SrFe2O4 [Pmc21] (at 300 K) was studied in ML-r2SCAN, where its lattice contribution to thermal conductivity in the isotopically pure limit equals 2.56 W/(m K).
BaMnSc2S5 [Amm2] was studied in ML-HSE06, where its ion-clamped dielectric constant equals 6.21.
Within ML-r2SCAN, MgZr2Y [Pmma] is found to have a predicted bandgap of 0.00 eV.
Within ML-r²SCAN+rVV10, C4H4BrN2O3Ag [P21/c] is found to have an effective mass of electrons of 5.9 m_e.
Sn3(AsO4)F3 [Pnnm] was studied in ML-r2SCAN (remark: without LO-TO splitting), where its highest phonon wavenumber at q = 0 (without LO–TO splitting) equals 847 1/cm.
a WSi2 contact on ZnO(10-10) was studied in ML-r2SCAN, where its interfacial energy equals 1.44 J m⁻².
Within ML-r²SCAN+rVV10 with HSE06 band edges, Be(0001) on a SrF2(110) (fluorite type) substrate is found to have a barrier height ΦBn of 4.16 eV.
Within ML-r²SCAN with HSE06 band edges, an ErSi contact on AlN(0001) (remark: this method failed a lab check; 4f levels left out) is found to have a barrier height ΦBn of 2.06 eV.
Within ML-r2SCAN, the (0001) surface of Ti10Hg7N6 [P-6m2] is found to have a workfunction of 4.44 eV.
bilayer NiI2 was studied in ML-r²SCAN+rVV10 (remark: this method failed a lab check), where its ideal work of separation equals 0.228 J m⁻².
CaZn5Si [P4/mmm] was studied in ML-r2SCAN, where its formation enthalpy equals -0.11 eV per atom.
CoSc2IO8 [Cmmm] was studied in ML-r²SCAN+U (remark: without LO-TO splitting), where its highest phonon wavenumber at q = 0 (without LO–TO splitting) equals 780 1/cm.
a-SiO2 with a crystalline W3RuN4 metal gate was studied in ML-r2SCAN (remark: a learned potential made the glass; this method failed a lab check), where its eWF equals 4.89 eV.
Within ML-r²SCAN+rVV10 on a learned potential's paths, vacancy-mediated Te self-diffusion in BeMgTe2 [P-4m2] (ion charge: -2, path: the easiest) is found to have an Em of 1.36 eV.
an AgCu2TaS4(100) slab [P-42m] (from the bulk band edges) was studied in ML-HSE06, where its ionization energy equals 5.15 eV.
Within ML-r2SCAN, a Hf5TiN4(31-2) slab [C2/m] is found to have a r2SCAN-calculated adsorption energy E_ads for CH3 of -0.36 eV.
Cu2Pd3In [Cmmm] was studied in ML-r2SCAN, where its shear modulus equals 51 GPa.
CaMg5S6 [C2/m] was studied in ML-r2SCAN, where its effective mass of electrons equals 0.44 m_e.
Cr solute in Pd at 400 K was studied in ML-r2SCAN, where its grain-boundary segregation free energy ΔG_seg equals -0.07 eV.
Within an ML model of a dielectric-dependent hybrid with spin–orbit coupling, the BaSnO3/SrHfO3 heterojunction, pseudomorphic on SrHf0.75Ti0.25O3(001) (remark: this method failed a lab check) is found to have a conduction band discontinuity ΔEc (positive if higher in the second layer) of 3.12 eV.
Within ML-r²SCAN+rVV10 with HSE06 band edges, HgCdO2(11-1) grown on GaP(100) is found to have a valence band discontinuity ΔEv (positive if higher in the film) of -1.28 eV.
Within ML-r²SCAN and r²SCAN+rVV10, Sr3Ca3Si2Pt2S8 [Cc] is found to have a static dielectric constant ε0 of 14.0.
an Y2ScVN(211) slab [P4/mmm] was studied in ML-r2SCAN, where its workfunction equals 2.99 eV.
Within ML-r2SCAN, NaLi2AuO2 [Pnnm] is found to have a hole effective mass mp* of 2.91 m_e.